Estimates from a network trained on simulations for known or invented materials (not first-principles results):

formula  method  remark  separation energy per unit area [J/m²]
As4Te3Se3 bilayer  ML-r2SCAN+rVV10  this method failed a lab check  0.332
bilayer VAgP2Se6  ML-r2SCAN+rVV10  this method failed a lab check  0.263
SrBr2O4 bilayer  ML-r2SCAN+rVV10  this method failed a lab check  0.370
Sb2LiSe4 bilayer  ML-r2SCAN+rVV10  this method failed a lab check  0.328